Estimates, from a fitted model

# ML-estimated melting point [K]
RbAu2Br7: 494
Tm$_{0.96}$Te$_{0.95}$S$_{0.05}$: 2039
Fe$_{1.8}$Os$_{0.2}$P: 1515
In$_2$Ti$_3$O$_2$: 1642
Ta$_{0.8}$Zr$_{0.2}$C$_{0.94}$: 3885
SmCsS$_3$: 1296
BaCsI$_3$: 928
Fe$_2$Er$_3$P$_{14}$: 1484
Tl$_2$S$_3$ (thallic sulfide): 663
PbK$_3$Br$_5$: 770
NaSr: 617
TlMg$_2$I$_5$: 738
MnNa$_2$K$_2$SbP: 964
BaP$_5$: 1032
SrAl3: 1275
AgCrAs$_2$O$_6$: 1211